Rough figures, taken from calculations and perturbed at random

Task: estimate the approximate HSE06 result for the Al_Zr-Sr_Zr complex in monoclinic ZrO2 in P21/c (remark: the host may rearrange around Al_Zr–Sr_Zr(-1); the host may rearrange around Sr_Zr(0)).
Answer: defect-pair binding energy for Al_Zr(-1) + Sr_Zr(0) → Al_Zr–Sr_Zr(-1) 1.8 eV

Task: estimate the approximate r2SCAN result for diffusing Au interstitials in charge state +3 in HfO2 in P21/c (monoclinic).
Answer: migration barrier (in all three dimensions) 4.38 eV